Output of a DFT surrogate for real and hypothetical materials

## tetragonal NaGaV₄O₈ (#82)
ML-r2SCAN+U results
electron mass m* in the basal (ab) plane: 12.1 m_0